Machine-learning estimates, not calculations

{"compound": "R-3c Zr3O(10-11) on a Pmmn RuB2(100) substrate", "method": "ML-r2SCAN+rVV10", "interface separation energy [J m⁻²]": 4.27}
{"compound": "Pd(001) deposited on Ta-terminated TaN(0001) (tungsten carbide structure)", "method": "ML-r2SCAN+rVV10", "remark": "this method has passed no lab check, and failed one on pairs that react", "work of interfacial separation per unit area [J m⁻²]": 5.88}
{"compound": "Fm-3m ScAs(100) on I4/mcm Hf2Ge(112)", "method": "ML-r2SCAN+rVV10", "interface separation energy [J m⁻²]": 1.83}
{"compound": "Sr(111) deposited on PtSi(210) (MnP type)", "method": "ML-r2SCAN+rVV10", "remark": "this method has passed no lab check, and failed one on pairs that react", "work of interfacial separation per unit area [J m⁻²]": 2.27}
{"compound": "Ni(111) deposited on Al-terminated Ti2AlC(0001) (211 MAX type)", "method": "ML-r2SCAN+rVV10", "remark": "this method has passed no lab check, and failed one on pairs that react", "work of interfacial separation per unit area [J m⁻²]": 4.46}
{"compound": "C2/m Nb2Se(001) on a C2/m In2Ge2O7(010) substrate", "method": "ML-r2SCAN+rVV10", "remark": "this method failed a lab check: work of separation", "interface separation energy [J m⁻²]": 1.2}
{"compound": "R-3m BaTiF6(01-12) on a R-3m RbYS2(11-20) substrate", "method": "ML-r2SCAN+rVV10", "interface separation energy [J m⁻²]": 0.56}
{"compound": "P63/mmc Tb(10-11) on a R-3m Ti5Al2C3(0001) substrate", "method": "ML-r2SCAN+rVV10", "interface separation energy [J m⁻²]": 2.81}
{"compound": "Fm-3m Co2MnSn(110) on P-62m TaN(10-10)", "method": "ML-r2SCAN+rVV10", "interface separation energy [J m⁻²]": 3.52}
{"compound": "C2/c Cu6Sn5(001) on Pmc21 AlGaN2(110) [wurtzite (10-10)]", "method": "ML-r2SCAN+rVV10", "remark": "this method failed a lab check: work of separation", "interface separation energy [J m⁻²]": 1.52}
{"compound": "P6/mmm YCo5(11-21) on a P63/mmc Zr(0001) substrate", "method": "ML-r2SCAN+rVV10", "interface separation energy [J m⁻²]": 4.22}
{"compound": "P63/mmc Re(0001) on a P41212 SiO2(101) substrate", "method": "ML-r2SCAN+rVV10", "remark": "this method failed a lab check: work of separation", "interface separation energy [J m⁻²]": 2.62}
{"compound": "P63/mmc Ti(10-11) on a Pna21 BiInO3(100) substrate", "method": "ML-r2SCAN+rVV10", "remark": "this method failed a lab check: work of separation", "interface separation energy [J m⁻²]": 5.05}
{"compound": "P4/mbm V3B2(100) on I41/amd YSi2(103)", "method": "ML-r2SCAN+rVV10", "interface separation energy [J m⁻²]": 3.45}
{"compound": "Cmcm Hf3AlN(021) on I4/mmm TiH2(101)", "method": "ML-r2SCAN+rVV10", "interface separation energy [J m⁻²]": 2.96}
{"compound": "Fm-3m Au(110) on an I-42d AgGaS2(101) substrate", "method": "ML-r2SCAN+rVV10", "remark": "this method failed a lab check: work of separation", "interface separation energy [J m⁻²]": 1.19}